These calculated values have been blurred a little, so none is exact

approximate HSE06 gives one Sb atom in place of a host Sn atom adjacent to Ga at a site normally held by Sn in rutile SnO2 (P42/mnm) a fixed-charge binding energy (q = +2) of 0.26 eV. approximate HSE06 predicts that Nb on the Hf site next to a Sn_Hf substitution in monoclinic HfO2 has a binding energy (positive if they attract) (Nb_Hf(0) + Sn_Hf(-2) → Nb_Hf–Sn_Hf(-2)) of -0.16 eV. approximate HSE06 gives the Ge monovacancy in the first coordination shell of one Hf atom in place of a host Ge atom in quartz-type GeO2 (remark: Hf_Ge–v_Ge(-2) can rearrange into a lower defect) a ε(-1/-2) − E_V of 4.21 eV. approximate HSE06 predicts that C on Si's site next to Zn on Si's site in Si-I has a complex binding energy with E_F at the conduction band's bottom of 0.7 eV. approximate HSE06 gives a lanthanum atom occupying a calcium site in alpha-CaF2 (remark: the host may rearrange around La_Ca(-1)) a depth of the 0/-1 level below the CBM of 0.53 eV. approximate HSE06 predicts that N replacing an O atom beside substitutional C on the O sublattice in HfZrO4 (Pc) (an ordered alloy) (remark: a level of C_O–N_O may be missing) has a binding energy (positive if they attract) (Fermi level at the conduction band's bottom) of -0.72 eV. approximate HSE06 predicts that a single N vacancy with a single Fe atom replacing Ga as its nearest neighbour in wurtzite GaN has a transition level above valence band (+3/+2) of -0.33 eV. approximate HSE06 predicts that the Ge_La-V_La complex in hexagonal La2O3 (remark: the host may rearrange around Ge_La–v_La(0); Ge_La–v_La can rearrange into a lower defect) has a E(0/-2) − E_VBM of 1.76 eV. approximate HSE06 gives the nearest-neighbour configuration of C at a site normally held by Al and substitutional C on the O site in alpha-Al2O3 (R-3c) (remark: the host may rearrange around C_Al–C_O(+7); C_Al–C_O(+7) may not be converged; C_O(+6) may not be converged; a level of C_Al–C_O may be missing) a fixed-charge binding energy (q = +7) of 0.93 eV. approximate HSE06 predicts that the nearest-neighbour pair of the Al vacancy and the Te_As substitutional defect in zinc-blende AlAs has a transition level above valence band (-1/-2) of 0.58 eV. approximate r2SCAN gives mobile interstitial Zr in charge state +4 in garnet Y3Al5O12 (remark: In r2SCAN a form with the displaced host atom further from the guest, or the host further rearranged, lies up to 0.2 eV below the lowest compact form) a migration barrier (in all three dimensions) of 1.79 eV. approximate HSE06 predicts that the Ti_Zr-V_Zr pair in m-ZrO2 (remark: the host may rearrange around Ti_Zr–v_Zr(0); Ti_Zr–v_Zr can rearrange into a lower defect; the host may rearrange around v_Zr(0); v_Zr can rearrange into a lower defect) has a binding energy for all-neutral constituents of 0.55 eV. approximate HSE06 gives the In_Ge-S_Ge pair in germanium a E_C − ε(+1/0) of -0.16 eV. approximate HSE06 predicts that the Na_Cd substitutional defect directly beside the P_Te substitutional defect in zinc-blende CdTe (remark: the host may rearrange around Na_Cd–P_Te(+2); the host may rearrange around Na_Cd–P_Te(0); a lower state of Na_Cd–P_Te(0) may be missing) has a +2/0 transition level relative to the CBM (downward) of 1.14 eV. approximate HSE06 predicts that N on O's site next to Zn on In's site in bixbyite In2O3 has a complex binding energy for total charge +2 of 2.7 eV. approximate HSE06 gives N on O's site next to Si on Y's site in cubic Y2O3 (Ia-3) a defect-pair binding energy for N_O(+3) + Si_Y(+1) → N_O–Si_Y(+4) of 1.78 eV. approximate HSE06 predicts that a complex of substitutional Ge on the Si sublattice and interstitial Cu in alpha-quartz SiO2 (P3221) has a stabilization energy of the pair in Ge_Si(0) + Cu_i(+2) → Ge_Si–Cu_i(+2) of 0.35 eV. approximate HSE06 gives F occupying one O site in the first coordination shell of one Al atom in place of a host Si atom in orthorhombic Si2N2O a binding energy at E_F = the valence band's top of 1.08 eV. approximate HSE06 predicts that an interstitial Li atom as a nearest neighbour of C substituting for O in beta-Ga2O3 (C2/m) (remark: C_O–Li_i(+5) may not be converged; the host may rearrange around C_O–Li_i(+5)) has a reaction energy gain for C_O(+4) + Li_i(+1) → C_O–Li_i(+5) of -1.18 eV. approximate r2SCAN gives Li on interstitial sites in the +1 charge state in YOF (rhombohedral) (remark: The lowest form's or the saddle's largest moves, in the smaller cell and then in HSE06, add up to over 0.8 Å, so HSE06's value is less sure) an energy barrier for diffusion (excluding formation) (within the (0 0 1) plane) of 1.8 eV. approximate HSE06 predicts that the As_Si substitutional defect immediately neighbouring the Cl-on-C substitution in 4H-SiC has a binding energy (positive if they attract) (between neutral defects) of 1.66 eV. approximate HSE06 predicts that a hydrogen interstitial beside a vacancy on the magnesium site in rock-salt MgO has a fixed-charge binding energy for v_Mg(0) + H_i(+1) → v_Mg–H_i(+1) of 1.78 eV. approximate HSE06 predicts that Sn on Ga's site next to a vacancy of Ga in zinc-blende GaAs (remark: Sn_Ga–v_Ga can rearrange into a lower defect) has an energy of the 0/-1 transition above the valence band top of 0.57 eV. approximate r2SCAN predicts that diffusing C interstitials in fcc Rh has a migration barrier (in all three dimensions) of 1.92 eV.